compound & space group & case & functional & remark & result \\
\hline
amorphous SiO$_2$/HfO$_2$ stack with an oxide layer whose cations are 75% technetium and 25% germanium & - & - & ML-r2SCAN & a learned potential made the glass; this method failed a lab check; the HfO2 is largely crystalline & V$_{th}$ shift -0.160 V \\
SnKPS$_4$ & P2$_1$/c & - & ML-r2SCAN & - & m$_h$ 1.48 m0 \\
ordered Ba$_4$Al$_{0.5}$Ga$_{1.5}$O & P6$_3$mc & - & ML-r2SCAN+rVV10 & - & formation enthalpy -1.05 eV/atom \\
AcTbTi2Ge4 & I4mm & (110) surface & ML-RPBE & - & O adsorption energy (RPBE) -1.77 eV \\
CsRb4CuO2Se & P4/mmm & - & ML-r2SCAN+rVV10 & - & m$_h$ 3.16 m0 \\
K$_3$Ba$_5$HfNb$_3$O$_{17}$ & P1 & - & ML-r2SCAN & - & bulk modulus B 67 GPa \\
Cr2NbN2 & C2/m & - & ML-r2SCAN & - & estimated VBM–CBM gap 0.00 eV \\
PdCaLi & P4/nmm & - & ML-r2SCAN & - & bulk modulus B 39.2 GPa \\
SiCuGe & I4/mmm & - & ML-r2SCAN & - & formation enthalpy 0.15 eV/atom \\
Mg$_8$Ce$_5$Si$_8$ & C2/m & - & ML-r2SCAN & - & formation enthalpy -0.52 eV/atom \\
CdZnCuTe$_3$ & C2/m & (40$\bar{1}$) facet & ML-r2SCAN+rVV10 & - & work function φ 5.32 eV \\
HfSiO$_4$ on top of Ge & - & - & ML-r2SCAN with hybrid band edges & a learned potential made the glass; this method failed a lab check & electron tunneling barrier 3.48 eV \\
cubic Na$_2$Se (110)/cubic PtP$_2$ (100) heterojunction & - & - & ML-r2SCAN+rVV10 with HSE06 band edges & - & barrier height for holes going from Na$_2$Se to PtP$_2$ -1.35 eV \\
Hf$_{0.9}$Mg$_{0.1}$O$_{1.16}$N$_{0.5}$ on top of single-layer WS$_2$ & - & - & ML-r2SCAN with hybrid band edges & a learned potential made the glass; this method failed a lab check & electron tunneling barrier 1.73 eV \\
V$_3$Y$_2$O$_8$ & P2$_1$/c & at 300 K & ML-r2SCAN+U & - & κ$_L$ (isotopically pure) 6.8 W m-1 K-1 \\
MgBa$_2$AsP & C2/m & - & ML-HSE06 & - & estimated VBM–CBM gap 1.45 eV \\
I4/m XeIF7(112) on Pnma CaZrO3(001) & - & - & ML-r2SCAN+rVV10 with HSE06 band edges & - & barrier height for holes going from XeIF$_7$ to CaZrO$_3$ -1.42 eV \\
VCo$_6$O$_8$ & Cm & - & ML-r2SCAN & - & modulus of rigidity (G) 56 GPa \\
AlPd$_6$Mn & P4/mmm & - & ML-r2SCAN & - & bulk modulus B 170 GPa \\
Na(110) on TiO2-ended BaTiO3(001) (cubic perovskite structure) & - & - & ML-r2SCAN+rVV10 with HSE06 band edges & - & electron injection barrier -0.29 eV \\
AgIn2Se3Cl & P21/m & Sn on In's site & ML-HSE06 & further charges may be stable & acceptor level (−1/0) above E$_v$ 1.28 eV \\
MgAs$_2$N$_4$ & R$\bar{3}$ & (2$\bar{1}$$\bar{1}$3) facet, from the bulk band edges & ML-HSE06 & - & valence band maximum below the vacuum level 6.97 eV \\
ordered Al$_{2.25}$Ga$_{0.75}$Si$_3$Bi & Ama2 & - & ML-r2SCAN & - & estimated VBM–CBM gap 0.00 eV \\
Cmcm TiSi2(010) on Pnma GdAlO3(100) & - & - & ML-r2SCAN+rVV10 with HSE06 band edges & this method failed a lab check; 4f levels left out & electron injection barrier 2.43 eV \\
amorphous Zn$_{0.69}$Si$_{0.26}$Ge$_{0.05}$O$_{1.31}$ & - & - & ML-r2SCAN+rVV10 & a learned potential made the glass & energy of formation from the elements -2.05 eV/atom \\
SnZnMn$_2$Te$_4$ & I$\bar{4}$2m & antisite Mn on the Zn sublattice & ML-r2SCAN+rVV10 with HSE06 band edges & further charges may be stable & acceptor level (−1/0) above E$_v$ 1.04 eV \\
Co (0001)/single-layer Bi$_2$Se$_3$ junction & - & - & ML-r2SCAN+rVV10 with HSE06 band edges & this method failed a lab check & electron injection barrier -0.80 eV \\
Ca2CdAs2 & Ibca & (110) surface & ML-r2SCAN & - & surface energy γ 0.71 J/m^2 \\
Co$_2$TaHf & P2$_1$/m & neutral Co monovacancy, Co-rich & ML-r2SCAN & - & defect formation enthalpy ΔH$_f$ 1.77 eV \\
Sr10ZnPt3Rh & P-43m & - & ML-r2SCAN & - & formation enthalpy -0.44 eV/atom \\
amorphous Co86Al14 oxide & - & - & ML-r2SCAN+rVV10 & a learned potential made the glass & Young's modulus E 117 GPa \\
Ca2PdO4 & Pbam & La on Ca's site & ML-HSE06 & further charges may be stable & donor level (0/+1) above E$_v$ 1.69 eV \\